Learned estimates of DFT results

Calculations on Si0.71Al0.29O1.443N0.275 glass with ML-r²SCAN+rVV10 (remark: a learned potential made the glass) yield a density ρ of 2.56 g/cm3. Calculations on amorphous Zn5Se95 with ML-r²SCAN+rVV10 (remark: a learned potential made the glass) yield a density ρ of 4.24 g/cm3. With ML-r²SCAN+rVV10, we obtain for amorphous Te61Al32Ta7 oxide (remark: a learned potential made the glass) a density ρ of 5.07 g/cm3. Calculations on amorphous Ta72Co10W18 with ML-DFT (r2SCAN) (remark: a learned potential made the glass) yield a density ρ of 16.07 g/cm3. Calculations on (SiO2)0.845(Al2O3)0.053(TiO2)0.086(B2O3)0.016 glass with ML-r²SCAN+rVV10 (remark: a learned potential made the glass) yield a density ρ of 2.31 g/cm3. Calculations on (SiO2)0.692(Bi2O3)0.258(TiO2)0.05 glass with ML-r²SCAN+rVV10 (remark: a learned potential made the glass) yield a density ρ of 5.28 g/cm3. With ML-r²SCAN+rVV10, we obtain for (Bi2O3)0.624(SiO2)0.291(Nb2O5)0.085 glass (remark: a learned potential made the glass) a density ρ of 7.34 g/cm3. Calculations on a-Al<sub>0.52</sub>Y<sub>0.48</sub>O<sub>x</sub>N<sub>y</sub> (N/(N+O) = 0.05) with ML-r²SCAN+rVV10 (remark: a learned potential made the glass) yield a density ρ of 4.21 g/cm3.